- orthorhombic thallous arsenate (Pbcm, orthorhombic): ML-r2SCAN meta-GGA electron density of states mass 0.75 m_e
- KDyHgBr3Cl3 (P21/c): ML-r2SCAN+rVV10 electron density of states mass 0.89 m_e
- monoclinic MnBrF (P21/m, monoclinic): ML-r2SCAN+U electron density of states mass 0.51 m_e
- orthorhombic ErMn5Cr5SbS16 (Pnma, orthorhombic): ML-r2SCAN meta-GGA electron density of states mass 2.19 m_e